NdMoO2(LaO4) (space group P21) | ML-r2SCAN shifted to the HSE06 gap | birefringence value (Δn) at λ = 589 nm: 0.042
PSe2 (space group C2/m) | ML-r2SCAN+rVV10 shifted to the HSE06 gap | birefringence value (Δn) at λ = 589 nm: 1.70
SnAgAsTe3 (space group P2_1/m) | ML-r2SCAN shifted to the HSE06 gap | birefringence value (Δn) at λ = 589 nm: 1.30
C6H4CsClO3 (space group P2_1/c) | ML-r2SCAN+rVV10 shifted to the HSE06 gap | birefringence value (Δn) at λ = 589 nm: 0.29
C11H15Sb3O6 (space group P-1) | ML-r2SCAN+rVV10 shifted to the HSE06 gap | birefringence value (Δn) at λ = 589 nm: 0.133
Si6H4CsClO3 (space group C2) | ML-r2SCAN+rVV10 shifted to the HSE06 gap | birefringence value (Δn) at λ = 589 nm: 0.222
Fe(NH3)6(SeCN)Cl2 (space group C2/m) | ML-r2SCAN+rVV10 shifted to the HSE06 gap | birefringence value (Δn) at λ = 589 nm: 0.206
B2Te6Ir6CS12 (space group P1) | ML-r2SCAN shifted to the HSE06 gap | birefringence value (Δn) at λ = 589 nm: 0.48
francium bismuth cadmium chloride (FrBiCdCl6) (space group P312) | ML-r2SCAN+rVV10 shifted to the HSE06 gap | birefringence value (Δn) at λ = 589 nm: 0.0181
potassium silver fluoride (K3AgF6) (space group P2_1/c) | ML-r2SCAN shifted to the HSE06 gap | birefringence value (Δn) at λ = 589 nm: 0.0110
Fe2O5 (space group Imm2) | ML-r2SCAN+U shifted to the HSE06 gap | birefringence value (Δn) at λ = 589 nm: 0.79
LiSi3GeAs4 (space group P3221) | ML-r2SCAN+rVV10 shifted to the HSE06 gap | birefringence value (Δn) at λ = 589 nm: 0.27
lead chromium fluoride (PbCr2F8) (space group C2/m) | ML-r2SCAN shifted to the HSE06 gap | birefringence value (Δn) at λ = 589 nm: 0.089
strontium bismuth phosphide (SrBi4P6) (space group C2/c) | ML-r2SCAN shifted to the HSE06 gap | birefringence value (Δn) at λ = 589 nm: 0.68
tin gold thorium telluride (SnAuThTe3) (space group Cmcm) | ML-r2SCAN+rVV10 shifted to the HSE06 gap | birefringence value (Δn) at λ = 589 nm: 0.85
potassium sodium cerium telluride (K3NaCe2Te6) (space group C2/m) | ML-r2SCAN shifted to the HSE06 gap+SOC | birefringence value (Δn) at λ = 589 nm: 0.44
TlMnF3 (space group P-1) | ML-r2SCAN+rVV10 shifted to the HSE06 gap | birefringence value (Δn) at λ = 589 nm: 0.033
YEuNaRb3Cl9 (space group Ama2) | ML-r2SCAN+rVV10 shifted to the HSE06 gap | birefringence value (Δn) at λ = 589 nm: 0.0125
Zn4Li3RbP6O21 (space group P4/nmm) | ML-r2SCAN shifted to the HSE06 gap | birefringence value (Δn) at λ = 589 nm: 0.0075
MgCa2Ge2O7 (space group P-42_1m) | ML-r2SCAN shifted to the HSE06 gap | birefringence value (Δn) at λ = 589 nm: 0.0240
Si5H15B10MoTi2 (space group P-1) | ML-r2SCAN+rVV10 shifted to the HSE06 gap | birefringence value (Δn) at λ = 589 nm: 0.60
Si11H15N3O6 (space group P-1) | ML-r2SCAN+rVV10 shifted to the HSE06 gap | birefringence value (Δn) at λ = 589 nm: 0.073
indium selenide (In2Se5) (space group C2/c) | ML-r2SCAN+rVV10 shifted to the HSE06 gap | birefringence value (Δn) at λ = 589 nm: 0.85
Nb2ScAl3P6O24 (space group R3) | ML-r2SCAN+U shifted to the HSE06 gap | birefringence value (Δn) at λ = 589 nm: 0.164
sodium yttrium bismuth telluride (Na2YBiTe4) (space group P2/m) | ML-r2SCAN+rVV10 shifted to the HSE06 gap | birefringence value (Δn) at λ = 589 nm: 0.75
N2H8SnP4O13 (space group P-1) | ML-r2SCAN+rVV10 shifted to the HSE06 gap | birefringence value (Δn) at λ = 589 nm: 0.026
SnCs2I2Cl4 (space group I4/mmm) | ML-r2SCAN+rVV10 shifted to the HSE06 gap | birefringence value (Δn) at λ = 589 nm: 0.208
RbHfAlBi2O7 (space group P21) | ML-r2SCAN shifted to the HSE06 gap | birefringence value (Δn) at λ = 589 nm: 0.084
B9H8C3N3Cl (space group P-1) | ML-r2SCAN+rVV10 shifted to the HSE06 gap | birefringence value (Δn) at λ = 589 nm: 0.197
Sb2MnPtO6 (space group P2_1/c) | ML-r2SCAN shifted to the HSE06 gap | birefringence value (Δn) at λ = 589 nm: 0.210
C12H34Cl2N4O2P2Zn (space group P-1) | ML-r2SCAN+rVV10 shifted to the HSE06 gap | birefringence value (Δn) at λ = 589 nm: 0.030
Se12H11NO2 (space group P2_1) | ML-r2SCAN+rVV10 shifted to the HSE06 gap | birefringence value (Δn) at λ = 589 nm: 0.35